We used a machine-learned model to estimate what the named method would give for every value below; these are not calculations or measurements. Some random noise has been added.

Here the binding energy Eb (energy cost of separating the pair) for neutral defects for the (F_i–Hf_i) defect complex in CaF2 (Fm-3m, #225) is given by ML-estimated DFT-HSE06 as 7.56 eV.
Entry for W on Al's site next to interstitial C in wurtzite AlN (P63mc): ML-estimated DFT-HSE06 binding energy (positive if they attract) (between neutral defects) = 2.1 eV.
Modelling Bi on W's site next to In on W's site in 2H-WS2 (P63/mmc) with ML-estimated DFT-HSE06, one finds that the pairing energy for neutral defects (energy cost of separating the pair) is about 0.5 eV.
Going by ML-estimated DFT-HSE06, the neutral binding energy (referenced to the two isolated neutral defects, positive if pairing is favoured) for P occupying one Se site next to one Zr atom adsorbed on the sheet in 1L-WSe2 should be about 1.65 eV.
